# Values estimated by a neural network for known or invented materials

ThMg4Al3GaN8 [P-1] by ML-DFT-r2SCAN => r2SCAN electronic dielectric constant 5.2
HfGe2S6 [P-31m] by ML-DFT-r2SCAN => r2SCAN electronic dielectric constant 8
Ag2ZrN2 [P-3m1] by ML-DFT-r2SCAN => r2SCAN electronic dielectric constant 11
LiMnP [Pbam] by ML-DFT-r2SCAN => optical dielectric constant 10
Ba7SrSc2Co4O18 [P2_1] by ML-DFT-HSE06 => optical dielectric constant 4.6
Zn3V2O8 [Cmce] by ML-DFT-r2SCAN => r2SCAN electronic dielectric constant 4.6
LiMnSnO4 [Imma] by ML-r2SCAN+U and HSE06 => optical dielectric constant 3.8
H37C25BrN2O8 [R3c] by ML-r2SCAN and r2SCAN+rVV10 => optical dielectric constant 2.5
VCoSi [F-43m] by ML-DFT-r2SCAN => optical dielectric constant 25
Y2Mo3O12 [C2/c] by ML-DFT-r2SCAN => optical dielectric constant 4.0
LiGaO2 [Pna2_1] by ML-DFT-r2SCAN => r2SCAN electronic dielectric constant 3.1
Al3In2Re5Si5 [Cmcm] by ML-r2SCAN and r2SCAN+rVV10 => optical dielectric constant 19
Zr3Sn3Pd4O20 [P4/mmm] by ML-r2SCAN+rVV10 and HSE06 => optical dielectric constant 5.8
Sn2CdGeSe4 [Pmn2_1] by ML-DFT-r2SCAN => r2SCAN electronic dielectric constant 13
Ba4Ge5O12 [Pnnm] by ML-DFT-HSE06 => optical dielectric constant 3.5
Sr2Ge3O8 [C2/m] by ML-r2SCANh => optical dielectric constant 3.3
CaYCuS3 [Cmcm] by ML-DFT-HSE06 => optical dielectric constant 5.8
LiInGeC2 [F-43m] by ML-DFT-r2SCAN => r2SCAN electronic dielectric constant 9
PO2 [Cc] by ML-DFT-HSE06 => optical dielectric constant 2.6
CH8AsN3O4 [P2_1/c] by ML-DFT-HSE06 => optical dielectric constant 2.5
K2O2 [Immm] by ML-DFT-HSE06 => optical dielectric constant 2.3
TaVO5 [Cc] by ML-r2SCAN+U => optical dielectric constant 4.6
BiMnSe2Cl [Pnma] by ML-r2SCAN+rVV10 and PBEsol+U => optical dielectric constant 10
NaErTe2 [Fd-3m] by ML-DFT-r2SCAN => r2SCAN electronic dielectric constant 6.6